Estimated by a model fitted to DFT

According to surrogate r²SCAN+rVV10, monoclinic Sr2B2O5(101) covered by rhombohedral ZnSnF6(01-12) has a work of separation (WoS) of 0.58 J m-2.
At the surrogate r²SCAN+rVV10 level, orthorhombic W2C(111) covered by orthorhombic MoP2(010) shows a work of separation (WoS) of 3.45 J m-2.
At the surrogate r²SCAN+rVV10 level, orthorhombic Gd3GaO6(110) covered by rhombohedral Sr2NI(0001) shows a work of separation (WoS) of 0.28 J m-2.
According to surrogate r²SCAN+rVV10, Ir(111) deposited on Li2O(110) (antifluorite structure) (remark: this method failed a lab check: a work of adhesion's change between two substrates) has an interfacial cleavage energy of 1.46 J m-2.
At the surrogate r²SCAN+rVV10 level, CuPd(110) deposited on LiYF4(112) (scheelite structure) (remark: this method failed a lab check: a work of adhesion's change between two substrates) shows an interfacial cleavage energy of 0.5 J m-2.
At the surrogate r²SCAN+rVV10 level, cubic HfC(100) covered by orthorhombic Hf3AlN(001) shows a work of separation (WoS) of 2.93 J m-2.
According to surrogate r²SCAN+rVV10, cubic Lu2O3(100) covered by cubic HgPo(100) (remark: this method failed a lab check: work of separation) has a work of separation (WoS) of 0.92 J m-2.
At the surrogate r²SCAN+rVV10 level, trigonal Mg3Sb2(10-11) covered by hexagonal PbI2(0001) shows a work of separation (WoS) of 0.26 J m-2.
At the surrogate r²SCAN+rVV10 level, rhombohedral GaGeTe(0001) covered by orthorhombic CrB(111) (remark: this method failed a lab check: work of separation) shows a work of separation (WoS) of 0.56 J m-2.
According to surrogate r²SCAN+rVV10, cubic ScS(100) covered by tetragonal TiAl(101) has a work of separation (WoS) of 1.59 J m-2.
At the surrogate r²SCAN+rVV10 level, cubic AgBr(100) covered by monoclinic ScNbO4(110) shows a work of separation (WoS) of 0.42 J m-2.
At the surrogate r²SCAN+rVV10 level, cubic V3Ge(111) covered by cubic V3Sn(100) shows a work of separation (WoS) of 4.37 J m-2.